According to ML-r²SCAN, tetragonal DyPtCa intermetallic (I4$_1$/amd) has a bulk modulus of 60 GPa.
According to ML-r²SCAN, Ca2TmSbO6 (P21/c) (at 300 K) has an isotopically pure lattice thermal conductivity of 4 W/(m K).
At the ML-r²SCAN level, tetragonal Ba$_2$SiS$_3$Cl$_2$O$_{12}$ (I4/m) (absolute temperature 300 K) shows an isotopically pure lattice thermal conductivity of 1.4 W/(m K).
According to ML-r²SCAN, the (031) facet of orthorhombic chromium scandium oxide (Cr$_3$ScO) (Pmn2$_1$) has a surface energy of 1.7 J/m2.